ML estimates for materials that may not exist (not first-principles results):

ML-r2SCAN+rVV10 run on Cmmm Ta5B6(010) on P4/mmm MnPd(110) (remark: this method failed a lab check) finished: work per unit area to separate the interface into two free surfaces = 4.0 J/m²
ML-r2SCAN+rVV10 run on hexagonal InGaO3(11-20) on top of cubic GaP(100) (remark: this method failed a lab check) finished: work per unit area to separate the interface into two free surfaces = 1.6 J/m²